# Estimates from a network trained on simulations for possibly hypothetical materials (not simulated directly)

ML-r2SCAN+rVV10 predicts that Pt3SnBi2 in #194 has a shear modulus of 35.6 GPa. ML-r²SCAN predicts that the (211) surface of BaThCo4Sn2S12 in #111 has a surface energy of 0.54 J/m². ML-HSE06 + spin-orbit coupling gives Ga0.5625Al0.4375Sb/Al0.25Ga0.75As0.5Sb0.5 (substrate: InAs(110)) (remark: this method failed a lab check) a hole barrier from the first layer into the second of 0.13 eV. ML-r²SCAN gives the (10-10) surface of SrIn3N3 in #194 an ionization energy of 3.53 eV. ML-r²SCAN gives the (001) surface of Hf2Zr7NbN6 in #121 a work function of 2.71 eV. ML-r2SCAN with HSE06 band edges gives a NiZn/SiGe(110) stack (remark: this method failed a lab check) an electron barrier of 0.63 eV. ML-r2SCAN+rVV10 with HSE06 band edges gives Cmcm DyCl3(001) on P4mm BaTiO3(110) (remark: 4f levels left out) a valence offset (film less substrate) of -0.18 eV. ML-r2SCAN+rVV10 and PBEsol+U gives TlCuPaTe3 in #141 a static dielectric constant of 23.4. ML-r2SCAN+rVV10 gives the (100) surface of NdSmSeSBr2 in #15 (from the bulk band edges) (remark: 4f levels left out) an ionization energy of 6.49 eV. ML-HSE06 + spin-orbit coupling predicts that Ge0.15625Si0.84375/Ge (substrate: Si0.5625Ge0.4375(001)) (remark: this method failed a lab check) has an electron barrier from the first layer into the second of 0.53 eV. ML-r²SCAN gives Sc3AlSi8Ag4Ru in #139 a formation energy of -0.33 eV per atom. ML-r²SCAN gives CePdIn4 in #63 a formation energy of -0.58 eV per atom. ML-HSE06 predicts that ScGaO3 in #161 has an estimated band gap of 5.85 eV. ML-r²SCAN gives ZrNiGa2 in #107 a plasma frequency of 3.08 eV. ML-r2SCAN with HSE06 band edges predicts that Ca_Li in LiTa3O8 in #15 (at the allowed chemical potentials that minimize its formation energy) (remark: further charges may be stable) has a formation energy with Fermi level in mid gap of -1.53 eV. ML-r2SCAN+rVV10 with HSE06 band edges predicts that the Ce(111)/Si3N4(10−10) (α-silicon nitride type) interface has an electron barrier of 3.34 eV. ML-r²SCAN predicts that RbGaAs2O7 in #2 has a formation energy of -1.69 eV per atom. ML-r2SCAN+rVV10 with HSE06 band edges predicts that a Fm-3m NdSe(100) contact to P63mc BeO(11-20) (remark: this method failed a lab check; 4f levels left out) has an electron barrier of 3.66 eV. ML-r2SCAN with HSE06 band edges gives H_i in CaBi6V4O20 in #2 (at the allowed chemical potentials that minimize its formation energy) (remark: further charges may be stable) a formation energy with Fermi level in mid gap of 0.15 eV. ML-r²SCAN gives Sr2Co4Si5 in #146 a formation energy of -0.41 eV per atom. ML-r2SCAN+rVV10 gives the (101) surface of CeGa2Si2 in I4/mmm a work function of 3.45 eV. ML-r2SCAN+U and HSE06 predicts that RbMoO(PO4)Cl in #129 has a static dielectric constant of 7.6. ML-r2SCAN+rVV10 gives the HfSiTe bilayer (remark: this method failed a lab check) a work of separation of 0.442 J/m². ML-r2SCAN+rVV10 gives Ca3Fe4Sb15Ru2 in #123 a formation energy of -0.24 eV per atom.